* orthorhombic Se2Si in Ibam, vanadium incorporated on the Si sublattice: an ML model of the study of a defect (r2SCAN+rVV10, against HSE06's band edges) (remark: further charges may be stable) defect's formation energy in mid-gap, under the growth that favours it 0.87 eV
* monoclinic GaScSeTe2 in P21/c: ML-r2SCAN+rVV10 mean electron mass 0.79 electron masses
* amorphous Al37Ti30Zr19Si14 oxide: ML-r2SCAN+rVV10 (remark: a learned potential made the glass) Young's modulus 124 GPa
* monoclinic Al3CaPt2 in C2/m, (11-1)-oriented surface: ML-r²SCAN work function 3.49 eV
* orthorhombic Pt3Y2Zn in Pmm2: ML-r²SCAN bulk modulus 121 GPa
* glassy Sc19.4Ti13.9Si3.3O63.4: an ML model of a learned potential density 3.93 g/cm³
* S solute in Ru at 700 K: ML-r²SCAN free energy of segregation to grain boundaries -1.65 eV
* glassy Ti22.3Al5.4Sr5Zr3.2O64.1: ML-r2SCAN with HSE06's shift (remark: a learned potential made the glass; this method failed a lab check) estimated Tauc gap 4.26 eV
* orthorhombic Cu5La2Zn4 in Fmmm: ML-r²SCAN estimated band gap 0.00 eV
* Sc2As in I4/mmm: ML-r²SCAN energy of formation -1.08 eV per atom
* ZrTa on amorphous ZrO2: ML-r²SCAN (remark: a learned potential made the glass) unrelaxed work of separation 3.98 J/m²
* two-layer NbRuSe4: ML-r2SCAN+rVV10 (remark: this method failed a lab check) work of separation 0.371 J/m²
* glassy Si21.4B11.8Ga2.5O64.3: ML-r2SCAN+rVV10 (remark: a learned potential made the glass) density 2.21 g/cm³
* monoclinic Al2O6SiSr in C2/c: ML-r²SCAN (remark: without LO-TO splitting) top optical phonon 1082 cm⁻¹
* half-Heusler PdSnZr, at 300 K: ML-r²SCAN isotopically pure lattice thermal conductivity 16.3 W/(m K)
* Al15Tl2Co19Ni7 in P-62m: ML-r²SCAN shear modulus 61 GPa